Machine-learning estimates, not calculations

| Formula | Space group | Case | Method | Remark | Result |
|---|---|---|---|---|---|
| ZnTe | F-43m | Mn migration by the interstitial mechanism, zinc-blende, charge +2 | estimated HSE06 | - | migration barrier 0.66 eV |
| wurtzite GaN | - | (Ti_Ga + Ti_Ga) complex | ML-predicted HSE06 | - | binding energy E_b (energy cost of separating the pair) for Ti_Ga (q = 0) + Ti_Ga (q = +1) -> (Ti_Ga-Ti_Ga) (q = +1) 0.23 eV |
| Sc2O3 | Ia-3 | N hopping between interstitial positions, bixbyite, 1- charge state | ML-predicted r2SCAN | - | migration barrier 1.52 eV |
| α-quartz GeO2 | P3121 | Hf on Ge's site next to interstitial Cu | ML-predicted HSE06 | - | binding energy E_b (energy cost of separating the pair) for neutral defects 0.45 eV |
| zircon (ZrSiO4) | - | (Al_Zr + Se_O) complex | ML-estimated HSE06 | - | binding energy E_b (energy cost of separating the pair) for Al_Zr (q = +1) + Se_O (q = +2) -> (Al_Zr-Se_O) (q = +3) 2.57 eV |
| diamond-cubic Ge | Fd-3m | C on Ge's site next to vanadium (V, which isn't a vacancy) on Ge's site | ML-estimated HSE06 | shallow levels aren't counted | (+/−) charge transition level above the VBM 0.21 eV |
| diamond (C) | - | (B_C + Sr_C) complex | ML-predicted HSE06 | - | binding energy E_b (energy cost of separating the pair) for B_C (q = -1) + Sr_C (q = +2) + h⁺ -> (B_C-Sr_C) (q = +2) 3.85 eV |
| HfSiO4 | I41/amd | (Lu_Si + Nb_Hf) complex | ML-estimated HSE06 | - | binding energy E_b (energy cost of separating the pair) for neutral defects 3.48 eV |
| HfZrO4 | Pc | (As_Hf + Ga_Hf) complex, ordered alloy | estimated HSE06 | shallow levels aren't counted | (2−/4−) charge transition level above the VBM 4.9 eV |
| sphalerite ZnSe | - | (S_Se + Zn_Se) complex | ML-predicted HSE06 | - | binding energy E_b (energy cost of separating the pair) for Fermi level at the valence band maximum 0.02 eV |
| monoclinic HfO2 | P21/c | (C_i + Li_i) complex | ML-HSE06 | - | binding energy E_b (energy cost of separating the pair) for neutral defects 2.52 eV |
| 4H-SiC | - | (Pd_Si + Sc_Si) complex | estimated HSE06 | - | binding energy E_b (energy cost of separating the pair) for Pd_Si (q = -1) + Sc_Si (q = -1) -> (Pd_Si-Sc_Si) (q = -2) -0.34 eV |
| InGaZnO4 | P2/m | (As_In + Fe_Ga) complex, ordered alloy | surrogate HSE06 | - | binding energy E_b (energy cost of separating the pair) for As_In (q = +2) + Fe_Ga (q = 0) -> (As_In-Fe_Ga) (q = +2) 0.06 eV |
| quartz (SiO2) | P3221 | (Al_Si + Be_Si) complex | ML-predicted HSE06 | - | binding energy E_b (energy cost of separating the pair) for Al_Si (q = 0) + Be_Si (q = +1) -> (Al_Si-Be_Si) (q = +1) 1.48 eV |
| sinoite (Si2N2O) | - | (Si_O + Cr_i) complex | ML-predicted HSE06 | shallow levels aren't counted | (+/0) charge transition level above the VBM 2.35 eV |
| 3C-GaP | - | (C_Ga + In_Ga) complex | ML-estimated HSE06 | - | binding energy E_b (energy cost of separating the pair) for C_Ga (q = 0) + In_Ga (q = 0) -> (C_Ga-In_Ga) (q = 0) 0.23 eV |
| 2H-WS2 | P63/mmc | As on S's site next to Zr on W's site | ML-estimated HSE06 | - | binding energy E_b (energy cost of separating the pair) for Fermi level at the conduction band minimum -1.24 eV |
| periclase (MgO) | - | (As_O + S_O) complex | ML-estimated HSE06 | shallow levels aren't counted | (0/−) charge transition level above the VBM 3.28 eV |
| cubic Y2O3 | Ia-3 | Ca on Y's site next to interstitial Li | ML-estimated HSE06 | shallow levels aren't counted | (+/0) charge transition level above the VBM 0.36 eV |
| c-Si | - | (Ge_Si + V_Si) complex | estimated HSE06 | - | binding energy E_b (energy cost of separating the pair) for Fermi level at the valence band maximum 0.4 eV |
| β-Si3N4 | P63/m | (Ba_Si + H_i) complex | estimated HSE06 | - | binding energy E_b (energy cost of separating the pair) for neutral defects 4.23 eV |
| TaN | P-6m2 | N-vacancy-assisted migration of N-site Sb, WC-type | surrogate r2SCAN | - | migration barrier 5.19 eV |
| rhombohedral LaAlO3 | R-3c | As on La's site next to a vacancy of La | ML-predicted HSE06 | - | binding energy E_b (energy cost of separating the pair) for As_La (q = 0) + V_La (q = -3) -> (As_La-V_La) (q = -3) 0.37 eV |
| β-Ga2O3 | C2/m | (Ag_Ga + Ag_Ga) complex | surrogate HSE06 | - | binding energy E_b (energy cost of separating the pair) for Fermi level at the conduction band minimum -1.26 eV |
| cubic ZnS | - | (Ag_Zn + Cr_i) complex | ML-HSE06 | shallow levels aren't counted | (+/0) charge transition level above the VBM 1.49 eV |
| AlN | P63mc | K migration by the vacancy mechanism, wurtzite, on Al's site, paired with a vacancy of Al, charge -5 | ML-predicted r2SCAN | - | migration barrier 2.76 eV |
| rutile TiO2 | - | (Si_O + Be_i) complex | surrogate HSE06 | shallow levels aren't counted | (+/0) charge transition level above the VBM 3.08 eV |
| ceria (CeO2) | - | (F_O + La_Ce) complex | ML-HSE06 | shallow levels aren't counted | (+/0) charge transition level above the VBM 0.51 eV |
| zinc-blende InP | F-43m | Li on In's site next to Se on P's site | surrogate HSE06 | - | binding energy E_b (energy cost of separating the pair) for Fermi level in the middle of the gap 1.01 eV |
| CuAu-I ordered InGaAs2 | P-4m2 | (Al_Ga + In_i) complex, ordered alloy | ML-estimated HSE06 | shallow levels aren't counted | (3+/+) charge transition level above the VBM 0.22 eV |
| LiTaO3 | R3c | O-vacancy-assisted migration of O-site As, rhombohedral, 3+ charge state | ML-estimated HSE06 | - | migration barrier 2.37 eV |
| molybdenite (MoS2) | P63/mmc | (Al_Mo + B_Mo) complex | surrogate HSE06 | - | binding energy E_b (energy cost of separating the pair) for neutral defects 0.71 eV |